Estimated by a model fitted to DFT

Crystal	Method	Remark	Interfacial work of separation [J/m^2]
rhombohedral Al4C3(0001) covered by trigonal SiTe2(0001)	ML-estimated r2SCAN+rVV10	this method failed a lab check: work of separation	0.48
L21 Co2MnAl(110) covered by α2-Ti3Al(0001)	ML-estimated r2SCAN+rVV10	-	4.46
Fe(110) on B-terminated Mo2B(001)	ML-estimated r2SCAN+rVV10	this method has passed no lab check, and failed one on pairs that react	4.69
P6/mmm LaZn5(10-10) on I4/mcm CoSn2(100)	ML-estimated r2SCAN+rVV10	-	2.23
Y(0001) on ZnWO4(010)	ML-estimated r2SCAN+rVV10	this method failed a lab check: a work of adhesion's change between two substrates	2.76
R-3m Ge4As2Te7(0001) on Pm-3m CsBr(110)	ML-estimated r2SCAN+rVV10	-	0.23
half-Heusler NbFeSb(110) covered by hexagonal Cd(10-11)	ML-estimated r2SCAN+rVV10	this method failed a lab check: work of separation	1.92
perovskite Ti3AlN(110) covered by cubic VH2(110)	ML-estimated r2SCAN+rVV10	-	4.99
tetragonal CsAgO(101) covered by hexagonal InGaO3(0001)	ML-estimated r2SCAN+rVV10	-	1.26
P42/n Hf3Ge(100) on P-6m2 TaN(10-10)	ML-estimated r2SCAN+rVV10	-	3.48
Sn(100) on RhSi(110)	ML-estimated r2SCAN+rVV10	this method has passed no lab check, and failed one on pairs that react	1.52
tetragonal BaS3(001) covered by cubic BaS(100)	ML-estimated r2SCAN+rVV10	-	0.31
P63/mmc Zn(0001) on P63mc BeO(10-10)	ML-estimated r2SCAN+rVV10	this method failed a lab check: work of separation	0.83
Imma NiFe2O4(100) [spinel (110)] on Pnma SrSnO3(001)	ML-estimated r2SCAN+rVV10	-	3.09
monoclinic TiO(201) covered by cubic SrTl(110)	ML-estimated r2SCAN+rVV10	-	1.57
bcc Nb(111) covered by L12 VRh3(111)	ML-estimated r2SCAN+rVV10	-	4.39
hexagonal Ti(10-11) covered by cubic TiIr3(111)	ML-estimated r2SCAN+rVV10	-	5.53
P63/mcm Ti5Si3(10-10) on R-3m PtCoO2(0001)	ML-estimated r2SCAN+rVV10	-	7.01
P63/mmc Ti2InN(10-10) on P-3m1 CaMg2Bi2(10-11)	ML-estimated r2SCAN+rVV10	this method failed a lab check: work of separation	0.65
cubic PmPo(100) covered by B2 HoRh(110)	ML-estimated r2SCAN+rVV10	-	1.79
Ga(010) on rutile-type TiO2(101)	ML-estimated r2SCAN+rVV10	this method failed a lab check: a work of adhesion's change between two substrates	0.9
cubic Mg2Sn(110) covered by perovskite KMgH3(110)	ML-estimated r2SCAN+rVV10	-	1.05
α-Al(110) covered by tetragonal Sn(101)	ML-estimated r2SCAN+rVV10	-	1.25
P63/mmc Ta3AlC2(0001) on Fm-3m Rb2PbCl6(111)	ML-estimated r2SCAN+rVV10	this method failed a lab check: work of separation	2.39
cubic GaSb(100) covered by β-Mo2N(101)	ML-estimated r2SCAN+rVV10	this method failed a lab check: work of separation	3.32
monoclinic MgGeO3(110) covered by monoclinic Ga4GeO8(20-1)	ML-estimated r2SCAN+rVV10	-	0.74
Pnma Sr3SiO(010) on P2/c ScTaO4(010)	ML-estimated r2SCAN+rVV10	-	1.36
P42/mnm V8N(110) on P-4m2 AlGaAs2(100) [zincblende (110)]	ML-estimated r2SCAN+rVV10	this method failed a lab check: work of separation	2.7
Pm-3n Nb3Ge(100) on Cmcm ZrSi2(010)	ML-estimated r2SCAN+rVV10	-	4.52
TiAl(101) on Mg-terminated KMgF3(001)	ML-estimated r2SCAN+rVV10	this method failed a lab check: a work of adhesion's change between two substrates	0.72
tetragonal Nb5Ge3(110) covered by hexagonal WC(11-20)	ML-estimated r2SCAN+rVV10	-	4.59
tetragonal Mn2Au(103) covered by orthorhombic Pd7Se4(110)	ML-estimated r2SCAN+rVV10	-	2.43